{"formula": "orthorhombic VFeCuNi", "sg": "Amm2", "xc": "ML-r2SCAN", "ε″ (interband, 1.5 eV)": 40.6}
{"formula": "cubic VGeRhW2", "sg": "F-43m", "xc": "ML-r2SCAN", "ε″ (interband, 1.5 eV)": 33.3}
{"formula": "hexagonal YZn4In10WAu10", "sg": "P-62m", "xc": "ML-r2SCAN", "ε″ (interband, 1.5 eV)": 37.2}
{"formula": "tetragonal Ho6MgAg9Sn8Ge14", "sg": "P-4m2", "xc": "ML-r2SCAN", "ε″ (interband, 1.5 eV)": 33.4}
{"formula": "orthorhombic PaAl6CoNi6", "sg": "Cmmm", "xc": "ML-r2SCAN", "ε″ (interband, 1.5 eV)": 20.1}
{"formula": "tetragonal Ga2SnBi2", "sg": "I4/mmm", "xc": "ML-r²SCAN+rVV10", "ε″ (interband, 1.5 eV)": 41.8}
{"formula": "trigonal Ca4Mg15Ge7Ir3", "sg": "P-31m", "xc": "ML-r2SCAN", "ε″ (interband, 1.5 eV)": 15.4}
{"formula": "hexagonal Ce2Co7O3", "sg": "P6/mmm", "xc": "ML-r2SCAN", "ε″ (interband, 1.5 eV)": 25.4}
{"formula": "Pt2SnN", "sg": "R-3m", "xc": "ML-r2SCAN", "ε″ (interband, 1.5 eV)": 21.8}
{"formula": "monoclinic Sr2NiZn2", "sg": "C2/m", "xc": "ML-r2SCAN", "ε″ (interband, 1.5 eV)": 17.6}
{"formula": "BaBi", "sg": "P4/nmm", "xc": "ML-r²SCAN+rVV10", "ε″ (interband, 1.5 eV)": 3.56}
{"formula": "orthorhombic MnGaAu6", "sg": "Cmmm", "xc": "ML-r2SCAN", "ε″ (interband, 1.5 eV)": 21.2}
{"formula": "monoclinic BaAg3Al3", "sg": "P21/m", "xc": "ML-r2SCAN", "ε″ (interband, 1.5 eV)": 26.4}
{"formula": "orthorhombic Pd8InBi2", "sg": "Immm", "xc": "ML-r2SCAN", "ε″ (interband, 1.5 eV)": 27.7}
{"formula": "tetragonal ZrFe7Sb2", "sg": "I4/mmm", "xc": "ML-r2SCAN", "ε″ (interband, 1.5 eV)": 28.6}
{"formula": "Mg2Ni6BC", "sg": "Fm-3m", "xc": "ML-r2SCAN", "ε″ (interband, 1.5 eV)": 19.4}
{"formula": "cubic AgTh4S8", "sg": "F-43m", "xc": "ML-r2SCAN", "ε″ (interband, 1.5 eV)": 0.64}
{"formula": "Y2AsP", "sg": "P4/mmm", "xc": "ML-r²SCAN+rVV10", "ε″ (interband, 1.5 eV)": 11.0}
{"formula": "cubic MgPdCuGa", "sg": "F-43m", "xc": "ML-r2SCAN", "ε″ (interband, 1.5 eV)": 1.09}
{"formula": "trigonal Te2InO6", "sg": "P321", "xc": "ML-r2SCAN", "ε″ (interband, 1.5 eV)": 0.74}
{"formula": "tetragonal InGa2Al", "sg": "P4/mmm", "xc": "ML-r2SCAN", "ε″ (interband, 1.5 eV)": 36.1}
{"formula": "monoclinic Hf3ZrBeGe7Sb2P2", "sg": "Pm", "xc": "ML-r2SCAN", "ε″ (interband, 1.5 eV)": 24.1}
{"formula": "triclinic Au4Ge2Sc3", "sg": "P-1", "xc": "ML-r2SCAN", "ε″ (interband, 1.5 eV)": 22.3}
{"formula": "orthorhombic NbPdSc6", "sg": "Fmmm", "xc": "ML-r2SCAN", "ε″ (interband, 1.5 eV)": 24.3}